Surrogate-model predictions

Crystal	Method	Remark	Interfacial work of separation [J/m2]
Rh(111)/TaN-terminated ε-Fe2N-structured Ta2N(−12−11)	estimated r²SCAN+rVV10	this method has passed no lab check, and failed one on pairs that react	5.18
ZrSi2(001) (Cmcm)/NaMgF3(001) (Pnma) interface	estimated r²SCAN+rVV10	this method failed a lab check: work of separation	0.55
R-3m RbLuO2(0001) on P4/nmm ThOTe(001)	estimated r²SCAN+rVV10	-	0.31
Ru(10-11) (P63/mmc)/CsPbCl3(110) (Pm-3m) interface	estimated r²SCAN+rVV10	this method failed a lab check: work of separation	1.08
P2/c LuTaO4(010) on P63mc CdSe(11-20)	estimated r²SCAN+rVV10	-	0.6
FeP2(010) (Pnnm)/InI(010) (Cmcm) interface	estimated r²SCAN+rVV10	-	0.81
Pd3Sn(111) (Pm-3m)/ScCl3(0001) (R-3) interface	estimated r²SCAN+rVV10	this method failed a lab check: work of separation	0.31
ThGe(100) (Fm-3m)/NiAs(10-10) (P63/mmc) interface	estimated r²SCAN+rVV10	-	1.69
R-3m Y2C(10-14) on Pm-3m LaPd3(100)	estimated r²SCAN+rVV10	-	3.07
PrH2(111) (Fm-3m)/Nb5B6(010) (Cmmm) interface	estimated r²SCAN+rVV10	-	2.66
In(101)/B-terminated aluminium diboride-structured NbB2(0001)	estimated r²SCAN+rVV10	this method has passed no lab check, and failed one on pairs that react	1.79
P213 PtAl(100) on R-3c AlF3(01-12)	estimated r²SCAN+rVV10	this method failed a lab check: work of separation	0.91
ThIr5(0001) (P6/mmm)/Pd(110) (Fm-3m) interface	estimated r²SCAN+rVV10	-	4.22
Pd(100) (Fm-3m)/NiAs(10-11) (P63/mmc) interface	estimated r²SCAN+rVV10	-	3.25
TiGe2(111) (Fddd)/MoSe2(0001) (P63/mmc) interface	estimated r²SCAN+rVV10	this method failed a lab check: work of separation	0.37
MoO2(100) (P42/mnm)/Ta2Se(001) (P4/nmm) interface	estimated r²SCAN+rVV10	-	0.45